Estimates, from a fitted model

# ML-estimated formation enthalpy per atom [eV/atom]
Br6 Hg1 Rb4 -1.64
LiBaO -1.97
Eu5 Ir1 -0.29
cubic F2 Zr1 [#225] -3.27
C2 O2 Pr2 -2.25
tetragonal Cs1 Cu1 Se2 [#122] -0.69
Mo2O -0.75
Mg5 Rb2 Sn3 -0.33
Ca1 I1 -1.55
Ag1 H2 I1 O1 -0.65
Er1 K1 O8 S2 -2.36
Ga7S10 -1.07
Ru0.8Sc0.2 -0.14
P3 Ru1 -0.58
Ba1 Cu1 Eu1 F7 -3.43
N10 Y1 0.20
Hg1 Rb1 -0.24
BaLa2H8 -0.63
C1 O3 Pd1 -1.14
AlTe (aluminum monotelluride) -0.52
Cl1 H2 Na1 O1 -1.46
TlO -0.78
Ce1 Cl6 Cs2 K1 -2.48
Br6 Rb3 Sm1 -2.11